Surrogate-model predictions

formula, functional, ideal work of separation [J m⁻²]
orthorhombic KO(010) grown on cubic GeTe(100), surrogate r2SCAN+rVV10, 0.37